Machine-learning estimates, not calculations

With surrogate DFT-HSE06, we obtain for C on Ga's site next to Re on In's site in CuAu-I ordered InGaAs2 (space group P-4m2) (an ordered alloy) (remark: shallow levels aren't counted) a charge-state transition level (+2/+1) referenced to the VBM of 0.31 eV. Calculations on a nickel interstitial adjacent to yttrium-site titanium (Niᵢ–Ti_Y) in cubic Y₂O₃ (space group Ia3̄) with ML-estimated DFT-HSE06 (remark: shallow levels aren't counted) yield a charge-state transition level (+3/+2) referenced to the VBM of 1.73 eV.